# Learned estimates of DFT results for known or invented materials

* amorphous Ti0.9Sc0.1O1.95 on GaN: ML-r²SCAN with hybrid band edges (remark: a learned potential made the glass; this method failed a lab check) electron barrier 0.66 eV